ML-r2SCAN+rVV10 predicts that a bcc W(110)/trirutile MgSb₂O₆(001) junction (remark: this method failed a lab check) has a work per unit area to separate the interface into two free surfaces of 4.12 J/m2.
ML-r2SCAN+rVV10 predicts that Fm-3m LaN(100) on R-3c Ti2O3(01-12) (remark: this method failed a lab check) has a work per unit area to separate the interface into two free surfaces of 1.75 J/m2.
ML-r2SCAN+rVV10 gives a half-Heusler ZrCoBi(110)/rock-salt MgO(100) junction (remark: this method failed a lab check) a work per unit area to separate the interface into two free surfaces of 0.72 J/m2.
ML-r2SCAN+rVV10 gives a cubic MgAg(111)/rhombohedral Ba₂BiSbO₆(101̄4) junction (remark: this method failed a lab check) a work per unit area to separate the interface into two free surfaces of 1.60 J/m2.
ML-r2SCAN+rVV10 predicts that a tetragonal Ti₅Si₄(100)/orthorhombic In₄Se₃(010) junction (remark: this method failed a lab check) has a work per unit area to separate the interface into two free surfaces of 1.80 J/m2.
ML-r2SCAN+rVV10 gives a hexagonal MoN(101̄0)/cubic GaSb(110) junction (remark: this method failed a lab check) a work per unit area to separate the interface into two free surfaces of 1.52 J/m2.
ML-r2SCAN+rVV10 gives a cubic Cs₂GeF₆(111)/cubic BaZrO₃(100) junction (remark: this method failed a lab check) a work per unit area to separate the interface into two free surfaces of 0.48 J/m2.
ML-r2SCAN+rVV10 predicts that a cubic BaNbO₃(100)/trigonal SrMg₂N₂(0001) junction (remark: this method failed a lab check) has a work per unit area to separate the interface into two free surfaces of 2.09 J/m2.